{"formula": "orthorhombic Au2 Cu2 Ga1 Si3 Sr2", "sg": "Amm2", "xc": "ML-r2SCAN meta-GGA", "reflectance at 450 nm [%]": 43.7}
{"formula": "tetragonal Ir6 Ta1 W1", "sg": "P4/mmm", "xc": "ML-r2SCAN meta-GGA", "reflectance at 450 nm [%]": 63.1}
{"formula": "trigonal Nb15 Pt4 V24 W5", "sg": "P3̄m1", "xc": "ML-r2SCAN meta-GGA", "reflectance at 450 nm [%]": 58.3}
{"formula": "orthorhombic Au1 La5 S4", "sg": "Pmmn", "xc": "ML-r2SCAN+rVV10", "reflectance at 450 nm [%]": 17.9}
{"formula": "orthorhombic Cr1 Pd14 W1", "sg": "Cmmm", "xc": "ML-r2SCAN meta-GGA", "reflectance at 450 nm [%]": 64.9}
{"formula": "hexagonal As1 B2 In1 Nb4", "sg": "P6̄m2", "xc": "ML-r2SCAN meta-GGA", "reflectance at 450 nm [%]": 48.0}
{"formula": "orthorhombic As1 Pd5", "sg": "Cmmm", "xc": "ML-r2SCAN meta-GGA", "reflectance at 450 nm [%]": 57.7}
{"formula": "orthorhombic As1 La1 Se1", "sg": "Pnma", "xc": "ML-r2SCAN meta-GGA", "reflectance at 450 nm [%]": 35.6}
{"formula": "tetragonal Co4 Pt4 Se1", "sg": "I4/mmm", "xc": "ML-r2SCAN meta-GGA", "reflectance at 450 nm [%]": 62.1}
{"formula": "tetragonal Al5 N4 Zn1", "sg": "P4/m", "xc": "ML-r2SCAN meta-GGA", "reflectance at 450 nm [%]": 24.3}
{"formula": "orthorhombic Mg3 S1 Sb2", "sg": "Immm", "xc": "ML-r2SCAN+rVV10", "reflectance at 450 nm [%]": 34.0}
{"formula": "cubic La1 Mg2 Sn2", "sg": "Im3̄m", "xc": "ML-r2SCAN meta-GGA", "reflectance at 450 nm [%]": 52.4}
{"formula": "tetragonal Ag2 P1 Sn1 Te4", "sg": "I4̄2m", "xc": "ML-r2SCAN+rVV10", "reflectance at 450 nm [%]": 38.0}
{"formula": "Mo3CoB3", "sg": "Cmcm", "xc": "ML-r2SCAN meta-GGA", "reflectance at 450 nm [%]": 54.1}
{"formula": "FeCoSb", "sg": "I4/mmm", "xc": "ML-r2SCAN meta-GGA", "reflectance at 450 nm [%]": 47.7}
{"formula": "orthorhombic Ag1 Ir1 Ta1", "sg": "Imm2", "xc": "ML-r2SCAN meta-GGA", "reflectance at 450 nm [%]": 50.5}